cubic La3Sn (Pm-3n), Sn/La site exchange, charge: 0
functional: ML-DFT-r2SCAN
antisite pair formation energy (nearby sites): 1.67 eV

anticotunnite Mg2Si, Mg/Si site exchange, charge: 0
functional: ML-DFT-r2SCAN
antisite pair formation energy (nearby sites): 2.12 eV

cubic RhIrSi (F-43m), Rh/Si site exchange, charge: 0
functional: ML-DFT-r2SCAN
antisite pair formation energy (nearby sites): 2.72 eV

monoclinic CeY6Zn3Ni14As11 (Cm), As/Ni site exchange, charge: 0
functional: ML-r2SCAN+rVV10
antisite pair formation energy (nearby sites): 2.27 eV

tetragonal Cs7Cd9SbAs8 (I4), Cs/Cd site exchange, charge: 0
functional: ML-r2SCAN+rVV10
antisite pair formation energy (nearby sites): 1.76 eV

monoclinic Li3BiO4 (P2/c), Bi/Li site exchange, charge: 0
functional: ML-DFT-r2SCAN
antisite pair formation energy (nearby sites): 2.29 eV

tetragonal LaTi2Zr2 (I4/mmm), Ti/Zr site exchange, charge: 0
functional: ML-DFT-r2SCAN
antisite pair formation energy (nearby sites): 0.04 eV

orthorhombic CuAsSe (Pnma), As/Cu site exchange, charge: 0
functional: ML-DFT-r2SCAN
antisite pair formation energy (nearby sites): 1.64 eV